Rb3Sc2Cl9(01-12) surface (No. 167), from the bulk band edges by ML-r2SCAN+rVV10 => ionization energy 7.54 eV
Fe2O3 (ferric oxide) (No. 60), (100) facet, from the bulk band edges by ML-r2SCAN => ionization energy 5.81 eV
C5H9NS2(115) surface (No. 2), from the bulk band edges by ML-HSE06 => ionization energy 5.84 eV
SrAuBiO4(112) surface (No. 63), from the bulk band edges by ML-r2SCAN => ionization energy 5.12 eV
K2PaNbO6(001) surface (No. 99), from the bulk band edges by ML-r2SCAN+U => ionization energy 4.38 eV
GeVF8(010) surface (No. 53), from the bulk band edges by ML-r2SCAN+U => ionization energy 9.33 eV
NaGdTe2 (R-3m), (0001) surface, from the bulk band edges by ML-r2SCAN+rVV10 => ionization energy 3.27 eV
LiCu2PSe4(001) surface (No. 121), from the bulk band edges by ML-HSE06 => ionization energy 5.37 eV
Fr3SmAs2S8 (C2/c), (24-1) surface, from the bulk band edges by ML-r2SCAN+rVV10 (remark: 4f levels left out) => ionization energy 5.11 eV
Cu2(SeO3)2(SeO4) (No. 36), (010) facet, from the bulk band edges by ML-r2SCAN+rVV10 => ionization energy 7.93 eV
K3Bi(PO4)2(10-1) surface (No. 11), from the bulk band edges by ML-HSE06 => ionization energy 5.96 eV
SmLu7Bi8Te24(132) surface (No. 82), from the bulk band edges by ML-r2SCAN (remark: 4f levels left out) => ionization energy 5.28 eV
BiAs3Se6 (P21/m), (10-1) surface, from the bulk band edges by ML-HSE06 => ionization energy 5.21 eV
BaPt2Se3(302) surface (No. 92), from the bulk band edges by ML-HSE06 => ionization energy 5.20 eV
NiSiO3 (C2/c), (001) surface, from the bulk band edges by ML-HSE06 => ionization energy 8.12 eV
Ca8Gd15MnO32(100) surface (No. 12), from the bulk band edges by ML-HSE06 => ionization energy 4.23 eV